These calculated values have been blurred a little, so none is exact

* wurtzite gallium nitride in P63mc, phosphorus-germanium pair (P_N–Ge_Ga): approximate HSE06 binding energy Eb (isolated defects minus complex) for (Ge_Ga-P_N)^{+} formed from Ge_Ga^{+} + P_N^{0} -0.4 eV
* cubic Sc2O3 in Ia-3, F on O's site next to F on O's site: approximate HSE06 binding energy Eb (isolated defects minus complex) for (F_O-F_O)^{0} formed from F_O^{0} + F_O^{0} 0.28 eV
* monoclinic HfO2 in P21/c, Ba on Hf's site next to Y on Hf's site: approximate HSE06 binding energy Eb (isolated defects minus complex) for (Ba_Hf-Y_Hf)^{3-} formed from Ba_Hf^{2-} + Y_Hf^{-} -0.19 eV
* IGZO in P2/m, vacancy-tin pair (V_Zn–Sn_Ga), ordered alloy: approximate HSE06 (remark: the host may rearrange around v_Zn(0)) binding energy Eb (isolated defects minus complex) for neutral defects 2.94 eV
* molybdenite (molybdenum disulfide) in P63/mmc, rhenium-chlorine pair (Re_Mo–Cl_S): approximate HSE06 (remark: the donor level of Re_Mo is probably too deep) binding energy Eb (isolated defects minus complex) for (Cl_S-Re_Mo)^{0} formed from Cl_S^{0} + Re_Mo^{0} 0.61 eV
* alpha-quartz silica in P3221, zirconium-tin pair (Zr_Si–Sn_Si): approximate HSE06 (remark: the host may rearrange around Sn_Si–Zr_Si(-1)) binding energy Eb (isolated defects minus complex) for (Sn_Si-Zr_Si)^{-} formed from Sn_Si^{-} + Zr_Si^{0} -0.16 eV
* zinc-blende gallium phosphide in F-43m, oxygen-oxygen pair (O_P–O_P): approximate HSE06 binding energy Eb (isolated defects minus complex) for (O_P-O_P)^{2-} formed from O_P^{-} + O_P^{-} 0.35 eV
* alpha-tin monoxide, yttrium-fluorine pair (Y_Sn–F_O): approximate HSE06 (remark: F_O–Y_Sn(0) has rearranged away from the named sites) binding energy Eb (isolated defects minus complex) for (F_O-Y_Sn)^{0} formed from F_O^{+} + Y_Sn^{+} + 2 e⁻ 0.93 eV
* C-type yttrium oxide, vacancy-fluorine pair (V_Y–F_O): approximate HSE06 binding energy Eb (isolated defects minus complex) for (F_O-V_Y)^{2-} formed from F_O^{+} + V_Y^{3-} 1.73 eV
* boron nitride in F-43m, oxygen-carbon pair (O_N–C_B): approximate HSE06 binding energy Eb (isolated defects minus complex) for (C_B-O_N)^{2+} formed from C_B^{+} + O_N^{+} -1.42 eV
* hafnium silicate in I41/amd, phosphorus-boron pair (P_Si–B_Si): approximate HSE06 binding energy Eb (isolated defects minus complex) for (B_Si-P_Si)^{2-} formed from B_Si^{-} + P_Si^{-} -0.41 eV
* zinc-blende ZnSe in F-43m, Al on Zn's site next to a vacancy of Zn: approximate HSE06 binding energy Eb (isolated defects minus complex) for (Al_Zn-V_Zn)^{0} formed from Al_Zn^{+} + V_Zn^{-} 0.69 eV
* ordered Hf0.5Zr0.5O2 in Pc, tantalum-silicon pair (Ta_Hf–Si_Hf), ordered alloy: approximate HSE06 (remark: some electrons of Si_Hf–Ta_Hf(-2) may be the host's own; some electrons of Si_Hf(-2) may be the host's own) binding energy Eb (isolated defects minus complex) for (Si_Hf-Ta_Hf)^{2-} formed from Si_Hf^{2-} + Ta_Hf^{0} 0.29 eV
* rhombohedral lanthanum aluminate, silicon-calcium pair (Si_Al–Ca_La): approximate HSE06 binding energy Eb (isolated defects minus complex) for (Ca_La-Si_Al)^{0} formed from Ca_La^{-} + Si_Al^{+} 0.14 eV
* 2H-tungsten diselenide in P63/mmc, vacancy-vacancy pair (V_Se–V_Se): approximate HSE06 binding energy Eb (isolated defects minus complex) for neutral defects 0.55 eV
* diamond cubic Si in Fd-3m, In on Si's site next to interstitial Li: approximate HSE06 binding energy Eb (isolated defects minus complex) for (In_Si-Li_i)^{0} formed from In_Si^{-} + Li_i^{+} 0.54 eV